Mn₂Pt₃Sn₅Sr₄ [P4/mmm, #123] | ML-r²SCAN | ωp: 3.0 eV
Ba₄GaMn₃ [P3m1, #156] | ML-r²SCAN | ωp: 1.4 eV
Sc4ZrC3SbHF [P63mc] | ML-r²SCAN+U | ωp: 3.1 eV
Ca2MnCu3Sb4 [P-4m2] | ML-r²SCAN | ωp: 4.3 eV
Ag₃AlCa₂ [P6₃/mmc, #194] | ML-r²SCAN | ωp: 3.9 eV
GaIn₁₂Sn₃ [P4/mmm, #123] | ML-r²SCAN | ωp: 8.3 eV
Fe₇Ru₂Si₉ [P-3m1, #164] | ML-r²SCAN | ωp: 3.8 eV
B₄Mg₆Mn₃Si₃ [C2/m, #12] | ML-r²SCAN | ωp: 2.6 eV
AgCuPd₂ [R-3m, #166] | ML-r²SCAN+rVV10 | ωp: 6.3 eV
NiB7Te2Pd23Pt7 [P3m1] | ML-r²SCAN | ωp: 3.2 eV
BaCd₃ [P6₃/mmc, #194] | ML-r²SCAN | ωp: 3.8 eV
Bi₈C₈Sc₃Zr₂₁ [Cmcm, #63] | ML-r²SCAN | ωp: 2.1 eV
CaCu₁₈Pt₁₀Zn₃ [Cmmm, #65] | ML-r²SCAN | ωp: 4.6 eV
CuGa₆Zn₂ [P4₂/mnm, #136] | ML-r²SCAN | ωp: 7.5 eV
C₄TaTi₃ [P4/mmm, #123] | ML-r²SCAN | ωp: 5.1 eV
Ag₅AlZn₆ [Cmmm, #65] | ML-r²SCAN | ωp: 8.1 eV
AgCo₃Fe₄Sr₂ [P4/nmm, #129] | ML-r²SCAN | ωp: 3.5 eV
Al₄CaGa₆IrPd₁₈ [R-3m, #166] | ML-r²SCAN | ωp: 3.8 eV
BaInPb₂Zn [I4mm, #107] | ML-r²SCAN | ωp: 4.9 eV
BBeGe₃LiPa [R3, #146] | ML-r²SCAN+rVV10 | ωp: 2.3 eV
Rh2FeSn [Fm-3m] | ML-r²SCAN | ωp: 5.0 eV
Pd₄ScY₄ [I4/mmm, #139] | ML-r²SCAN | ωp: 3.9 eV
BiPbSi₂Zr₄ [P-6m2, #187] | ML-r²SCAN | ωp: 3.0 eV
IrTa₁₄W [Cmmm, #65] | ML-r²SCAN | ωp: 5.7 eV
FLa₂Ni₄Y [R32, #155] | ML-r²SCAN | ωp: 2.3 eV
MoMn3C [P4/mmm] | ML-r²SCAN | ωp: 3.1 eV
Co₅Pt [R-3m, #166] | ML-r²SCAN | ωp: 6.4 eV
Cr₆Ge₃Mo₃Pt₃Sb [P4₂/mmc, #131] | ML-r²SCAN | ωp: 2.3 eV
Ba₂Pd₄SnSr₃ [P-1, #2] | ML-r²SCAN | ωp: 1.9 eV
Ba₈Bi₅Te [I-4, #82] | ML-r²SCAN+rVV10 | ωp: 1.3 eV
S₅Sc₇Se₃ [Fmm2, #42] | ML-r²SCAN | ωp: 3.9 eV
Al₆Cu₅Ni [Cmmm, #65] | ML-r²SCAN | ωp: 5.8 eV